According to ML-r2SCAN+D3, amorphous Ge$_{28}$Si$_{25}$Te$_{21}$Se$_{26}$ (at.%) (remark: a learned potential made the glass) has a predicted E$_{g}$ excluding tail states of 1.34 eV.
At the ML-r2SCAN meta-GGA level, amorphous MgO–SiO$_{2}$–Ta$_{2}$O$_{5}$ (46.3 mol% MgO, 40.7 mol% SiO$_{2}$, 13 mol% Ta$_{2}$O$_{5}$) (remark: a learned potential made the glass) shows a predicted bandgap with tail states of 4.03 eV.
At the ML-r2SCAN+D3 level, amorphous Ge$_{36}$Si$_{20}$Se$_{44}$ (at.%) (remark: a learned potential made the glass) shows a predicted E$_{g}$ excluding tail states of 1.46 eV.
According to ML-HSE06 hybrid DFT, amorphous Ti52Sb48 oxynitride with 18% N (remark: a learned potential made the glass) has a predicted bandgap with tail states of 2.90 eV.
According to ML-r2SCAN meta-GGA, amorphous Si$_{0.81}$Mg$_{0.16}$Y$_{0.03}$O$_{1.52}$N$_{0.21}$ (remark: a learned potential made the glass) has a predicted bandgap with tail states of 3.91 eV.
At the ML-r2SCAN meta-GGA level, amorphous Si$_{0.46}$Y$_{0.34}$Al$_{0.2}$O$_{1.05}$N$_{0.45}$ (remark: a learned potential made the glass) shows a predicted bandgap with tail states of 3.55 eV.
At the ML-HSE06 hybrid DFT level, amorphous S81Mg19 oxynitride with 21% N (remark: a learned potential made the glass) shows a predicted bandgap with tail states of 4.43 eV.
According to ML-r2SCAN+D3, amorphous Ge$_{14}$Si$_{24}$Se$_{62}$ (at.%) (remark: a learned potential made the glass) has a predicted E$_{g}$ excluding tail states of 2.08 eV.
At the ML-HSE06 hybrid DFT level, amorphous S$_{50}$Ge$_{40}$Se$_{10}$ (remark: a learned potential made the glass) shows a predicted E$_{g}$ excluding tail states of 2.52 eV.
According to ML-HSE06 hybrid DFT, amorphous Se74La26 oxide (remark: a learned potential made the glass) has a predicted bandgap with tail states of 4.54 eV.
According to ML-r2SCAN meta-GGA, amorphous S95Y5 oxide (remark: a learned potential made the glass) has a predicted bandgap with tail states of 4.07 eV.
According to ML-r2SCAN+D3, amorphous Ga$_{8}$Ge$_{28}$As$_{16}$Te$_{11}$Se$_{37}$ (at.%) (remark: a learned potential made the glass) has a predicted E$_{g}$ excluding tail states of 1.37 eV.